ML estimates for materials that may not exist:

Crystal, Space group, Case, Method, Remark, Result
Cs7KH2F6, #221, -, ML-r²SCAN+rVV10, -, bulk elastic modulus 23.0 GPa
"glassy Si–Mg–Al–O (20.5 at.% Si, 10.6 at.% Mg, 6.8 at.% Al and 62 at.% O)", -, -, ML-r2SCAN, a learned potential made the glass, static k value 6.17
Pd4Hg5Te(112) surface, #115, -, ML-r2SCAN, -, H adsorption energy (r2SCAN) -0.08 eV
La3ScN4(01-111) surface, #166, from the bulk band edges, ML-r2SCAN, -, IP 2.60 eV
monolayer InSe on Ag(111), -, -, ML-r²SCAN+rVV10, -, rigid work of separation 0.59 J/m2
ZrBi2RuN2O12, #100, -, ML-r2SCAN, -, elastic shear modulus 32.6 GPa
C8H7IO2Ru(01-1) surface, #2, -, ML-r²SCAN+rVV10, -, IP 5.31 eV
"junction between β-Al1.5In0.25Ga0.25O3 and β-AlGaO3, coherently strained to (010)-oriented β-In0.5Ga1.5O3", -, -, an ML model of a dielectric-dependent hybrid+SOC, this method failed a lab check, valence band lineup (β-Al1.5In0.25Ga0.25O3 measured from β-AlGaO3) -0.20 eV
Ba4YSbO4, #87, -, ML-HSE06, -, estimated band gap 1.32 eV
NiAl(110) [Pm-3m] with a Ni3Ge(110) [Pm-3m] overlayer, -, -, ML-r²SCAN+rVV10, this method failed a lab check, work of separation 4.16 J/m2
GaAs/GaAs0.8125P0.1875 on Al0.3125Ga0.6875As(001), -, -, ML-HSE06+SOC, this method failed a lab check, valence band lineup (GaAs measured from GaAs0.8125P0.1875) 0.05 eV
Mo4Ga3Al17, #44, -, ML-r2SCAN, -, bulk elastic modulus 127 GPa
C8H8CoN4O2S2, #14, -, ML-r²SCAN+rVV10, -, bulk elastic modulus 17.7 GPa
Rb3Y3PuS8, R-3m, -, ML-r²SCAN+rVV10, -, estimated band gap 0.90 eV
Rb2Ti2O5(112) surface, #64, -, ML-r2SCAN, -, surface energy σ 0.44 J/m2
amorphous Ti60Hf40 oxide, -, -, ML-r2SCAN, a learned potential made the glass, static k value 25.1